Approximate values from a learned model for materials that may not exist (not calculations)

Compound  Space group  Method  Result
BaPdGaSi2  I4mm  ML-r2SCAN meta-GGA  plasma frequency 4.81 eV
Sr28Mg7Zn18Co8Ni5  P4/mmm  ML-r2SCAN meta-GGA  plasma frequency 1.86 eV
Cs2Th2As3  #166  ML-r2SCAN meta-GGA  plasma frequency 1.80 eV
Ru3NaPt2  Cmmm  ML-r2SCAN meta-GGA  plasma frequency 5.33 eV
Ca6Ge4B4Pd18W3  #65  ML-r2SCAN, from the Fermi surface  mean plasma frequency 2.65 eV
Zn4Sn3Hg9  #123  ML-r2SCAN, from the Fermi surface  mean plasma frequency 6.68 eV
Mg6PdSb2  #189  ML-r2SCAN+rVV10  plasma frequency 3.99 eV
Cu2Ni6Pd3Pt  #12  ML-r2SCAN meta-GGA  plasma frequency 5.09 eV